Estimated by a model fitted to DFT

According to estimated r²SCAN+rVV10, Ta2Se(001) deposited on SrSn(111) has an ideal work of separation of 0.6 J/m^2.
At the estimated r²SCAN+rVV10 level, Pm-3m NbRh3(100) on Fm-3m CdF2(110) (remark: this method failed a lab check: work of separation) shows an ideal work of separation of 2.1 J/m^2.
At the estimated r²SCAN+rVV10 level, NdCd(110) deposited on AuSn(10-11) shows an ideal work of separation of 2.1 J/m^2.
According to estimated r²SCAN+rVV10, P63/mmc Ru(0001) on I4/mcm Ir3Si(110) has an ideal work of separation of 5.5 J/m^2.
At the estimated r²SCAN+rVV10 level, P63/mmc Ru(10-10) on I-42d MgGeAs2(001) (remark: this method failed a lab check: work of separation) shows an ideal work of separation of 3.1 J/m^2.
At the estimated r²SCAN+rVV10 level, P63/mmc BaNiO3(11-20) on Fm-3m K2SnCl6(100) shows an ideal work of separation of 0.6 J/m^2.
According to estimated r²SCAN+rVV10, CoSi2(110) deposited on LiZn(110) has an ideal work of separation of 2.6 J/m^2.
At the estimated r²SCAN+rVV10 level, MoSi2(110) deposited on cubic C(111) (remark: this method failed a lab check: work of separation) shows an ideal work of separation of 5.6 J/m^2.
At the estimated r²SCAN+rVV10 level, PtSi(011) deposited on BaSnO3(110) (remark: this method failed a lab check: work of separation) shows an ideal work of separation of 2.1 J/m^2.
At the estimated r²SCAN+rVV10 level, Fm-3m Ca(110) on Pnma SrY2O4(001) (remark: this method failed a lab check: work of separation) shows an ideal work of separation of 1 J/m^2.
According to estimated r²SCAN+rVV10, Cmcm TiSi2(001) on P63/mmc Tm(10-10) has an ideal work of separation of 2.9 J/m^2.
According to estimated r²SCAN+rVV10, Pd7Se4(110) deposited on NiSi(011) has an ideal work of separation of 2.6 J/m^2.
According to estimated r²SCAN+rVV10, hexagonal NbN(10-10) deposited on PdP2O6(010) (remark: this method failed a lab check: work of separation) has an ideal work of separation of 0.9 J/m^2.
According to estimated r²SCAN+rVV10, HoRh(110) deposited on Zr3Te(110) has an ideal work of separation of 3.2 J/m^2.
At the estimated r²SCAN+rVV10 level, Mo2C(010) deposited on Ti3O(10-10) shows an ideal work of separation of 5.9 J/m^2.
At the estimated r²SCAN+rVV10 level, I4/mmm In(110) on P63/mcm Nb5N6(10-10) shows an ideal work of separation of 2.1 J/m^2.